Machine-learning estimates, not calculations

crystal	method	remark	result
tetragonal CaMoO4(001) covered by rhombohedral Ti5Al2C3(0001)	surrogate r2SCAN+rVV10	this method failed a lab check: work of separation	work of separation per unit area 3.07 J m⁻²
cubic Mo3Ga(111) covered by tetragonal MoO2(001)	surrogate r2SCAN+rVV10	-	work of separation per unit area 3.41 J m⁻²
rhombohedral InSe(0001) covered by cubic ScSb(100)	surrogate r2SCAN+rVV10	this method failed a lab check: work of separation	work of separation per unit area 0.21 J m⁻²
orthorhombic GeS(001) covered by monoclinic HfS3(001)	surrogate r2SCAN+rVV10	-	work of separation per unit area 0.24 J m⁻²
pyrochlore-type La2Zr2O7(110) covered by body-centered cubic Mo(110)	surrogate r2SCAN+rVV10	this method failed a lab check: work of separation	work of separation per unit area 1.06 J m⁻²
Cu(001) on Si-ended La2SiO5(010) (X1 oxyorthosilicate structure)	surrogate r2SCAN+rVV10	this method failed a lab check: a work of adhesion's change between two substrates	interface separation energy 0.92 J m⁻²
tetragonal Pd4Se(100) covered by inverse perovskite Ti3InN(111)	surrogate r2SCAN+rVV10	-	work of separation per unit area 4.59 J m⁻²
Fm-3m Ni(100) on Pm-3m YPd3(111)	surrogate r2SCAN+rVV10	-	work of separation per unit area 3.44 J m⁻²
Im-3m Na(110) on Im-3m Ta(100)	surrogate r2SCAN+rVV10	-	work of separation per unit area 1.14 J m⁻²
rhombohedral Sr2NI(10-14) covered by rhombohedral Bi(0001)	surrogate r2SCAN+rVV10	this method failed a lab check: work of separation	work of separation per unit area 0.4 J m⁻²
P-3m1 Ti2O(0001) on Fd-3m YNi2(111)	surrogate r2SCAN+rVV10	-	work of separation per unit area 3.57 J m⁻²
rhombohedral YI3(0001) covered by hexagonal LaGa2(0001)	surrogate r2SCAN+rVV10	this method failed a lab check: work of separation	work of separation per unit area 0.97 J m⁻²